Estimates, from a fitted model

Each compound, then its ML-estimated atomic volume [Å³ per atom]
Ge4 K2 O14 Zn5 | 14.3
Hf2 Pt1 | 19.5
C2 F1 O6 Sr1 Y1 | 12.0
Bi6 Ge2 O16 Sr3 | 15.7
Ag3 Na1 Nb4 O17 P2 | 12.7
Na3NdP3NO9 [P213] | 13.0
Ba2 F2 Ge1 O3 | 16.8
Ce1 Ge3 Sm1 | 23
Rb<sub>2</sub>Sb<sub>1.8</sub>P<sub>1.2</sub> [Fmmm, no. 69] | 37
CaP2W3O14 | 13.4
ScH11Br2S6 | 16.5
O6 Ru1 Y1 Zn2 | 11.5
I1 Li5 O6 | 9.1
Cr<sub>0.268</sub>Rh<sub>0.402</sub>Se<sub>2</sub> | 21
Hf<sub>1.75</sub>Zr<sub>0.25</sub>CuSb<sub>3</sub> | 22
K1 Na2 O6 P2 Si1 | 13.4